Machine-learning estimates, not calculations

crystal; symmetry; case; method; result
diamond-cubic Ge; Fd-3m; Te on Ge's site next to interstitial Cl; ML-predicted HSE06; pairing energy ((Te_Ge-Cl_i)^{•} formed from Te_Ge^{••} + Cl_i^{×} + e⁻, positive means attraction) 0.73 eV
antiferrodistortive strontium titanate; -; Ti self-interstitial adjacent to Cu substituting for Sr; ML-HSE06; pairing energy (neutral pair from neutral constituents, positive means attraction) 3.71 eV
zinc-blende ZnS; -; C substituting for S adjacent to Ag substituting for Zn; ML-predicted HSE06; pairing energy ((Ag_Zn-C_S)^{••} formed from Ag_Zn^{×} + C_S^{••}, positive means attraction) 1.31 eV
monoclinic gallium oxide; -; Ta substituting for Ga adjacent to Sn substituting for Ga; ML-estimated HSE06; pairing energy (neutral pair from neutral constituents, positive means attraction) 0.04 eV
m-zirconia; -; interstitial Mn adjacent to Al substituting for Zr; ML-HSE06; pairing energy ((Al_Zr-Mn_i)^{••} formed from Al_Zr′ + Mn_i^{•••}, positive means attraction) 1.8 eV
cubic Y2O3; Ia-3; Se on O's site next to Te on O's site; ML-estimated HSE06; pairing energy ((Se_O-Te_O)^{••••} formed from Se_O^{••} + Te_O^{••}, positive means attraction) 0.62 eV
beta-silicon nitride; -; Zn substituting for Si adjacent to O substituting for N; ML-predicted HSE06; pairing energy ((O_N-Zn_Si)′′′ formed from O_N′ + Zn_Si′′, positive means attraction) -0.65 eV
InGaZnO4 (IGZO); P2/m, No. 10; Nb substituting for Zn adjacent to a Ga-on-Zn antisite, modeled as an ordered alloy; surrogate HSE06; pairing energy ((Ga_Zn-Nb_Zn)^{••••} formed from Ga_Zn^{•} + Nb_Zn^{•••}, positive means attraction) -0.91 eV
low quartz (silica); -; P substituting for O adjacent to Mg substituting for Si; ML-estimated HSE06; pairing energy ((Mg_Si-P_O)′′ formed from Mg_Si′′ + P_O^{×}, positive means attraction) 0.61 eV
cubic gallium arsenide; -; interstitial Cr adjacent to Se substituting for As; ML-predicted HSE06; pairing energy ((Se_As-Cr_i)^{×} formed from Se_As^{•} + Cr_i^{×} + e⁻, positive means attraction) 0.22 eV
cuprite (cuprous oxide); -; Mg substituting for Cu adjacent to Al substituting for Cu; ML-HSE06; pairing energy (Fermi energy at the conduction band edge, positive means attraction) -0.32 eV
polar orthorhombic hafnium oxide; Pca21, No. 29; O self-interstitial adjacent to As substituting for Hf; ML-HSE06; pairing energy (neutral pair from neutral constituents, positive means attraction) 1.43 eV
zircon-type hafnium silicate; -; interstitial N adjacent to Lu substituting for Si; ML-estimated HSE06; pairing energy ((Lu_Si-N_i)^{•••} formed from Lu_Si^{×} + N_i^{•••}, positive means attraction) 1.12 eV
anatase titanium dioxide; I41/amd, No. 141; interstitial H adjacent to Cl substituting for O; ML-HSE06; pairing energy ((Cl_O-H_i)^{••••} formed from Cl_O^{•••} + H_i^{•}, positive means attraction) -0.14 eV
bixbyite In2O3; Ia-3; As on In's site next to Se on O's site; estimated HSE06; pairing energy ((As_In-Se_O)^{••••} formed from As_In^{••} + Se_O^{••}, positive means attraction) -0.51 eV
ZB indium phosphide; -; interstitial Cr adjacent to C substituting for In; ML-HSE06; pairing energy (Fermi energy at the conduction band edge, positive means attraction) 1.33 eV
2H-tungsten disulfide; -; Ta substituting for W adjacent to Mo substituting for W; ML-HSE06; pairing energy (Fermi energy at the valence band edge, positive means attraction) -0.16 eV
wurtzite beryllium oxide; P63mc, No. 186; Mo substituting for Be adjacent to Fe substituting for Be; ML-predicted HSE06; pairing energy ((Fe_Be-Mo_Be)^{×} formed from Fe_Be^{×} + Mo_Be^{×}, positive means attraction) 0.81 eV
A-type lanthanum oxide; -; La vacancy adjacent to As substituting for La; ML-estimated HSE06; pairing energy ((As_La-V_La)′′′′′′′ formed from As_La′′′′ + V_La′′′, positive means attraction) -1.15 eV
wurtzite aluminum nitride; P63mc, No. 186; Mo substituting for Al adjacent to Hf substituting for Al; estimated HSE06; pairing energy ((Hf_Al-Mo_Al)^{×} formed from Hf_Al^{•} + Mo_Al′, positive means attraction) 1.17 eV
C (carbon); Fd-3m, No. 227; interstitial Fe adjacent to a substitutional Ge impurity; ML-estimated HSE06; pairing energy ((Ge_C-Fe_i)^{×} formed from Ge_C^{×} + Fe_i^{×}, positive means attraction) 0.32 eV
diamond cubic Si; Fd-3m; Na on Si's site next to interstitial vanadium (V, which isn't a vacancy); surrogate HSE06; pairing energy ((Na_Si-vanadium_i)^{×} formed from Na_Si′ + vanadium_i^{•}, positive means attraction) 1.6 eV
wurtzite GaN; P63mc; Na on Ga's site next to interstitial Li; estimated HSE06; pairing energy ((Na_Ga-Li_i)^{×} formed from Na_Ga′ + Li_i^{•}, positive means attraction) 0.93 eV
alpha-alumina; R-3c, No. 167; Te substituting for O adjacent to Li substituting for Al; ML-predicted HSE06; pairing energy (Fermi energy at the valence band edge, positive means attraction) 4.82 eV